crystal & space group & case & method & remark & result \\
\hline
CaInTaO$_5$ & #15 & Ta$_\text{i}$ defect, optimal growth conditions for forming the defect & ML-r²SCAN with HSE06 band edges & further charges may be stable & formation energy (E$_F$ = E$_g$/2) 0.83 eV \\
Pt(111) on Zr-ended CaZrO3(010) (orthorhombic perovskite structure) & - & - & ML-r²SCAN+rVV10 with HSE06 band edges & - & Schottky barrier height for electrons 3.05 eV \\